Compound & Space group & Case & Functional & Remark & Result \\
\hline
Cs2HfI6 & Fm-3m & (221) surface & ML-r2SCAN+rVV10 & - & ionization potential 6.02 eV \\
CaAuSb & P63mc & Ca and Au on each other's sites, charge: 0 & ML-r2SCAN & - & energy to exchange two nearby atoms 2.93 eV \\
Al$_{0.0625}$Ga$_{0.9375}$As$_{0.9375}$Sb$_{0.0625}$/Si$_{1-x}$Ge$_x$ (x = 0.875) interface, coherently strained to (001)-oriented Al$_{0.875}$Ga$_{0.125}$As & - & - & ML-HSE06 + SOC & this method failed a lab check & electron barrier from the first layer into the second 0.03 eV \\
La$_5$Pd$_2$Tl$_5$ (201) surface & C2/m & - & ML-r2SCAN & - & work function 3.15 eV \\
ordered Fr$_2$SnI$_{0.5}$Br$_{3.5}$ & Cm & - & ML-HSE06 & - & electronic permittivity 4.17 \\
VRh$_6$Zn & P4/mmm & - & ML-r2SCAN & - & plasma frequency 4.99 eV \\
Sc$_3$Ti$_6$Re$_5$W$_3$ & P2$_1$2$_1$2$_1$ & - & ML-PBEsol + SOC & - & resistivity at 300 K 119 μΩ cm \\
Bi2Ir & P21/c & - & ML-r2SCAN+rVV10 & - & shear modulus 59 GPa \\
Sc10Al3Bi3 & P-62m & - & ML-r2SCAN & - & plasma frequency 1.58 eV \\
Al(111) on Ti-terminated Mn5Si3-structured Ti$_5$Si$_3$(10$\bar{1}$1) & - & - & ML-r2SCAN+rVV10 & this method failed a lab check & work of separation 2.90 J/m² \\
Ra3Np2Te6 & R-3c & (0001) surface & ML-r2SCAN & - & surface energy 0.41 J/m² \\
Be$_2$HgS$_3$ (010) surface & Cmc2$_1$ & - & ML-r2SCAN & - & surface energy 0.41 J/m² \\
YbZrTaNbAg & C2 & - & ML-r2SCAN & - & resistivity at 300 K 54 μΩ cm \\
Ti$_6$Bi$_2$P & P$\bar{6}$2m & - & ML-r2SCAN & - & plasma energy in r2SCAN 1.74 eV \\
SrCu$_2$In$_3$ & Cmcm & - & ML-r2SCAN & - & plasma frequency 3.30 eV \\
Sr$_{0.5}$Pb$_{0.5}$Hf$_{0.75}$Sn$_{0.25}$O$_3$/Sr$_x$Pb$_{1-x}$HfO$_3$ (x = 0.5) interface, coherently strained to (001)-oriented SrZr$_{0.5}$Ti$_{0.5}$O$_3$ & - & - & an ML model of a dielectric-dependent hybrid + SOC & this method failed a lab check & hole barrier from the first layer into the second -0.10 eV \\